Values estimated by a neural network for materials that may not exist (not simulated directly).

Calculations on non-crystalline La0.64Mg0.32Zn0.04O1.205N0.077 with ML-DFT (r2SCAN) (remark: a learned potential made the glass) yield a static dielectric constant of 23.1. With ML-DFT (r2SCAN), we obtain for non-crystalline 92.8HfO2–3.1Ta2O5–4.1SiO2 (mol%) (remark: a learned potential made the glass) a static dielectric constant of 18.5. Calculations on amorphous Si64Al20Y16 oxynitride with 30% N with ML-DFT (r2SCAN) (remark: a learned potential made the glass) yield a static dielectric constant of 8.5. Calculations on non-crystalline Si41Ni21H28C10 (2.658 g/cc) with ML-DFT (r2SCAN) (remark: a learned potential made the glass) yield a static dielectric constant of 16.1. With ML-DFT (r2SCAN), we obtain for non-crystalline 71ZrO2–18.3La2O3–10.7SiO2 (mol%) (remark: a learned potential made the glass) a static dielectric constant of 22.4. Calculations on amorphous Sb43W32Te25 with ML-DFT (r2SCAN) (remark: a learned potential made the glass) yield a static dielectric constant of 25.0. Calculations on amorphous Al41La24Hf22Zn13 oxide with ML-DFT (r2SCAN) (remark: a learned potential made the glass) yield a static dielectric constant of 15.7. With ML-DFT (r2SCAN), we obtain for non-crystalline 90Li2O–10Ta2O5 (mol%) (remark: a learned potential made the glass) a static dielectric constant of 10.0. Calculations on non-crystalline 59.4Y2O3–29.2Nb2O5–11.3WO3 (mol%) with ML-DFT (r2SCAN) (remark: a learned potential made the glass) yield a static dielectric constant of 20.5. Calculations on non-crystalline 37.8Lu2O3–42.5GeO2–19.7La2O3 (mol%) with ML-DFT (r2SCAN) (remark: a learned potential made the glass) yield a static dielectric constant of 15.7. With ML-DFT (r2SCAN), we obtain for amorphous Zn64Zr28In8 oxide (remark: a learned potential made the glass) a static dielectric constant of 17.0. With ML-DFT (r2SCAN), we obtain for amorphous Nb61Hf39 oxide (remark: a learned potential made the glass) a static dielectric constant of 20.4. With ML-DFT (r2SCAN), we obtain for amorphous Se53Ba34Zr13 oxynitride with 44% N (remark: a learned potential made the glass) a static dielectric constant of 13.0. With ML-DFT (r2SCAN), we obtain for amorphous Te62Pb20La9Al9 oxide (remark: a learned potential made the glass) a static dielectric constant of 19.1. With ML-DFT (r2SCAN), we obtain for amorphous Hf44Zr34Al12Mo10 oxide (remark: a learned potential made the glass) a static dielectric constant of 19.1. Calculations on amorphous Hf67Ga33 oxide with ML-DFT (r2SCAN) (remark: a learned potential made the glass) yield a static dielectric constant of 16.6.